# A fitted model's guesses for materials that may not exist

## ordered BaSr$_{1.5}$Ca$_{6.5}$ZnIn in R$\bar{3}$m
ML-r2SCAN results
free-carrier plasma frequency: 1.56 eV

## C$_{4}$H$_{2}$NaN$_{3}$O$_{4}$ in P2$_{1}$/c
ML-r2SCAN+rVV10 results
predicted energy band gap: 3.24 eV

## As$_{3}$O$_{2}$S$_{3}$ (112) surface in I4/mmm
ML-r2SCAN+rVV10 results
specific surface energy: 0.19 J/m²

## Pd$_{5}$Zn$_{2}$Si (112) surface in I4/mmm
ML-RPBE results
DFT-RPBE adsorption energy E$_{ads}$ of S: -1.00 eV

## Sr2WO5 in Pnma, (100) surface
ML-r2SCAN results
specific surface energy: 0.74 J/m²

## P42/nmc ZrO2(101) on Fdd2 PdF4(010)
ML-r2SCAN+rVV10 with HSE06 band edges results
valence band lineup (ZrO$_{2}$ measured from PdF$_{4}$): 0.84 eV

## Fm$\bar{3}$m Xe(110)/Cmc2$_{1}$ Si$_{2}$N$_{2}$O(100), coincidence cell 2
ML-r2SCAN+rVV10 with HSE06 band edges results
valence band lineup (Xe measured from Si$_{2}$N$_{2}$O): 2.01 eV

## V8FeNi3O24 in Pc
ML-r2SCAN+U results
remark: without LO-TO splitting
highest Γ-point phonon frequency: 986 cm^-1

## Ag$_{2}$SO$_{3}$ in P2$_{1}$/c
ML-r2SCAN results
effective mass of a hole (m*$_{h}$): 2.38 mₑ

## Si0.46875Ge0.4375Sn0.09375/Si0.59375Ge0.28125Sn0.125 on Si0.71875Ge0.28125(001)
ML-HSE06+SOC results
remark: this method failed a lab check
valence band lineup (Si$_{0.46875}$Ge$_{0.4375}$Sn$_{0.09375}$ measured from Si$_{0.59375}$Ge$_{0.28125}$Sn$_{0.125}$): 0.07 eV

## AlBBr$_{2}$F$_{16}$ in Pbcm
ML-r2SCAN+rVV10 results
effective mass of a hole (m*$_{h}$): 21.6 mₑ

## BaGeS$_{2}$ in P2$_{1}$/c
ML-r2SCAN+rVV10 results
shear modulus of elasticity: 17.1 GPa

## FePdPt in I4/m
ML-r2SCAN results
free-carrier plasma frequency: 5.12 eV

## non-crystalline antimony-selenium (26 at.% Sb and 74 at.% Se)
ML-r2SCAN+rVV10 results
remark: a learned potential made the glass
dens.: 4.94 g cm⁻³

## Sr$_{0.5}$Pb$_{0.5}$TiO$_{3}$/Ba$_{0.5}$Sr$_{0.5}$Hf$_{0.25}$Ti$_{0.75}$O$_{3}$ heterostructure, strained to K$_{0.5}$Ag$_{0.5}$Ta$_{0.75}$Sb$_{0.25}$O$_{3}$ (001)
an ML model of a dielectric-dependent hybrid+SOC results
remark: this method failed a lab check
conduction band lineup (Ba$_{0.5}$Sr$_{0.5}$Hf$_{0.25}$Ti$_{0.75}$O$_{3}$ measured from Sr$_{0.5}$Pb$_{0.5}$TiO$_{3}$): -0.02 eV

## amorphous Al$_{2}$O$_{3}$–Hf$_{3}$Ga interface
ML-r2SCAN results
remark: a learned potential made the glass; this method failed a lab check
Φ$_{m}$,eff: 3.72 eV

## Mg$_{5}$Ge$_{3}$ in P6$_{3}$/mcm
ML-r2SCAN results
intrinsic resistivity at 300 K: 60 micro-ohm cm

## WFe$_{2}$Ni$_{6}$ in C2/m
ML-r2SCAN results
free-carrier plasma frequency: 3.14 eV

## ScAsS$_{3}$ in Pnma, Zr substitutional on Sc, under the most favorable growth conditions for the defect
ML-r2SCAN+rVV10 with HSE06 band edges results
remark: further charges may be stable
E$_{form}$ (E$_{F}$ at midgap): -0.02 eV

## RbLaF$_{4}$ (001) surface in Pnma, from the bulk band edges
ML-r2SCAN results
valence band maximum below the vacuum level: 7.13 eV

## BaCuS2 in P4/nmm, (001) surface
ML-r2SCAN results
electron work function: 4.14 eV

## Cd$_{0.75}$Mg$_{0.25}$Se/In$_{0.75}$Al$_{0.125}$Ga$_{0.125}$As heterostructure, strained to InP (001)
ML-HSE06+SOC results
remark: this method failed a lab check
conduction band lineup (In$_{0.75}$Al$_{0.125}$Ga$_{0.125}$As measured from Cd$_{0.75}$Mg$_{0.25}$Se): -0.17 eV

## P$\bar{3}$m1 SrMg$_{2}$Sb$_{2}$(0001) with a P6$_{3}$mc ZnO(10$\bar{1}$0) overlayer, coincidence cell 2
ML-r2SCAN+rVV10 results
remark: this method failed a lab check
work of separation per unit area: 1.49 J/m²

## Zr$_{4}$MnRh$_{3}$ in Im$\bar{3}$m
ML-r2SCAN results
free-carrier plasma frequency: 4.70 eV